Estimates, from a fitted model

Columns: ML-estimated formation enthalpy [eV/atom]; ML-estimated mean atomic volume [Å³]
Ce2Zr: -0.08 30
Al3Ru: -0.53 15.4
AgF11K2Si2: -3.1 14.1
OsPd3: 0.09 14.4
CsF7Ni2Pb: -2.4 15.2
CoGaLa2S6: -1.6 21
Cu2Eu2O5 (Pna21): -2.3 12.9
ErSi3: -0.42 17.1